Neural-network predictions for possibly hypothetical materials

[ML-DFT (r2SCAN)] SrYAl3O7 [#35]: C44 = 55.5 GPa
[ML-DFT (r2SCAN)] Mg3InNi3 [#216]: C44 = 47.0 GPa
[ML-DFT (r2SCAN)] SrNiB2Pt [P4/nmm]: C44 = 66.6 GPa
[ML-DFT (r2SCAN)] Ca2MgO3 [#11]: C44 = 85.1 GPa
[ML-DFT (r2SCAN)] Zr20Zn5Ni3Ru2 [#97]: C44 = 31.6 GPa
[ML-DFT (r2SCAN)] SrScIrCu [#216]: C44 = 29.0 GPa
[ML-DFT (r2SCAN)] Ta5Al21Ga15Ni6Mo2 [#25]: C44 = 78.8 GPa
[ML-DFT (r2SCAN)] CsThPa2RuN3O6 [#121]: C44 = 36.3 GPa
[ML-r2SCAN+rVV10 and r2SCAN] CaAs2F12 [C2]: C44 = 8.0 GPa
[ML-DFT (r2SCAN)] Rh2HfZn [Fm-3m]: C44 = 99.0 GPa
[ML-DFT (r2SCAN)] CeGd2SnAs2Ru2 [#139]: C44 = 40.0 GPa
[ML-r2SCAN+U+rVV10] GaO(OH) [R3m]: C44 = 28.1 GPa
[ML-DFT (r2SCAN)] PdAlIn4 [#123]: C44 = 28.2 GPa
[ML-r2SCAN+rVV10] Ba3ScBi3 [#14]: C44 = 14.0 GPa
[ML-DFT (r2SCAN)] Hf2Mg4CrNi2Au7 [Fdd2]: C44 = 52.1 GPa
[ML-DFT (r2SCAN)] Ni2AlBi [#29]: C44 = 37.8 GPa